| Crystal | Symmetry | Case | Theory | Result |
|---|---|---|---|---|
| Cs2GeTe3 | C2/m, No. 12 | T/K = 300 | ML-r²SCAN+rVV10 | κ_lat without phonon-isotope scattering 0.286 W/mK |
| Al6CON4 | P21, No. 4 | T/K = 300 | ML-r2SCAN meta-GGA | κ_lat without phonon-isotope scattering 111 W/mK |
| CsEuCr2O8 | P-3m1, No. 164 | - | ML-r2SCAN meta-GGA | r2SCAN-BTE orientationally averaged lattice thermal conductivity at 300 K in the isotopically pure limit 1.15 W/mK |
| YSb3Se6 | P21/m, No. 11 | temperature: 300 | ML-r²SCAN+rVV10 | r2SCAN-BTE orientationally averaged lattice thermal conductivity at 300 K in the isotopically pure limit 1.08 W/mK |
| CuHfSnO5 | P21 | - | ML-r2SCAN meta-GGA | r2SCAN-BTE orientationally averaged lattice thermal conductivity at 300 K in the isotopically pure limit 6.5 W/mK |
| TiSnO3 | I-43m | - | ML-r²SCAN+rVV10 | r2SCAN-BTE orientationally averaged lattice thermal conductivity at 300 K in the isotopically pure limit 3.06 W/mK |
| Pt3GeO8 | R-3m | temperature: 300 | ML-r2SCAN meta-GGA | r2SCAN-BTE orientationally averaged lattice thermal conductivity at 300 K in the isotopically pure limit 67 W/mK |
| Al3Ta3MoRu4Sn4 | Cm, No. 8 | temperature: 300 | ML-r2SCAN meta-GGA | r2SCAN-BTE orientationally averaged lattice thermal conductivity at 300 K in the isotopically pure limit 11.6 W/mK |
| Ag2AlGaS4 | I-42m, No. 121 | T/K = 300 | ML-r²SCAN+rVV10 | κ_lat without phonon-isotope scattering 1.30 W/mK |
| ScSb3S6 | Cmc21 | at 300 K | ML-r2SCAN meta-GGA | κ_lat without phonon-isotope scattering 0.87 W/mK |
| MnTe | P63mc, No. 186 | T/K = 300 | ML-r²SCAN+rVV10 | κ_lat without phonon-isotope scattering 6.4 W/mK |
| LiNbMoO6 | Pbcn, No. 60 | T/K = 300 | ML-r2SCAN meta-GGA | κ_lat without phonon-isotope scattering 2.20 W/mK |
| MnGaAlSe4 | I-4, No. 82 | T/K = 300 | ML-r²SCAN+rVV10 | κ_lat without phonon-isotope scattering 7.1 W/mK |
| Rb2CaZn5S7 | Ibam, No. 72 | T/K = 300 | ML-r2SCAN meta-GGA | κ_lat without phonon-isotope scattering 1.58 W/mK |
| Sb2Ba2Te5 | R3m | at 300 K | ML-r²SCAN+rVV10 | κ_lat without phonon-isotope scattering 0.82 W/mK |
| Hf3O3N2 | P-42m, No. 111 | T/K = 300 | ML-r2SCAN meta-GGA | κ_lat without phonon-isotope scattering 13.2 W/mK |
| HgHfO3 | R-3c, No. 167 | T/K = 300 | ML-r2SCAN meta-GGA | κ_lat without phonon-isotope scattering 3.8 W/mK |
| Be3AlV2O8 | P21/m, No. 11 | T/K = 300 | ML-r²SCAN+U | κ_lat without phonon-isotope scattering 25.5 W/mK |
| BaNbF6 | P-1, No. 2 | T/K = 300 | ML-r2SCAN meta-GGA | κ_lat without phonon-isotope scattering 1.28 W/mK |
| LuMoO4Cl | C2/m, No. 12 | - | ML-r2SCAN meta-GGA | r2SCAN-BTE orientationally averaged lattice thermal conductivity at 300 K in the isotopically pure limit 2.00 W/mK |
| Ga4SiP4C | R3m, No. 160 | temperature: 300 | ML-r2SCAN meta-GGA | r2SCAN-BTE orientationally averaged lattice thermal conductivity at 300 K in the isotopically pure limit 65 W/mK |
| Ba4Ca2NdAgZr8O24 | Pmm2, No. 25 | - | ML-r2SCAN meta-GGA | r2SCAN-BTE orientationally averaged lattice thermal conductivity at 300 K in the isotopically pure limit 1.76 W/mK |
| HfCl2 | R-3m, No. 166 | temperature: 300 | ML-r²SCAN+rVV10 | r2SCAN-BTE orientationally averaged lattice thermal conductivity at 300 K in the isotopically pure limit 32 W/mK |
| BaMg2Sc2N4 | Cm, No. 8 | T/K = 300 | ML-r2SCAN meta-GGA | κ_lat without phonon-isotope scattering 8.0 W/mK |
| K3AsS3 | P213, No. 198 | T/K = 300 | ML-r²SCAN+rVV10 | κ_lat without phonon-isotope scattering 0.48 W/mK |
| CaCdSi2As4 | P-1 | at 300 K | ML-r2SCAN meta-GGA | κ_lat without phonon-isotope scattering 1.25 W/mK |
| BeMg2(AsO4)2 | P-1, No. 2 | T/K = 300 | ML-r2SCAN meta-GGA | κ_lat without phonon-isotope scattering 9.7 W/mK |
| CaInMo2F10 | Cm, No. 8 | T/K = 300 | ML-r²SCAN+U | κ_lat without phonon-isotope scattering 0.78 W/mK |
| KNaAgF6 | C2, No. 5 | T/K = 300 | ML-r2SCAN meta-GGA | κ_lat without phonon-isotope scattering 1.09 W/mK |
| Ba2MgAs2 | Ibam, No. 72 | T/K = 300 | ML-r²SCAN+rVV10 | κ_lat without phonon-isotope scattering 1.67 W/mK |
| SnAs2O6 | P2/c, No. 13 | - | ML-r2SCAN meta-GGA | r2SCAN-BTE orientationally averaged lattice thermal conductivity at 300 K in the isotopically pure limit 3.8 W/mK |
| BaNiO3 | Pnma, No. 62 | temperature: 300 | ML-r2SCAN meta-GGA | r2SCAN-BTE orientationally averaged lattice thermal conductivity at 300 K in the isotopically pure limit 12.3 W/mK |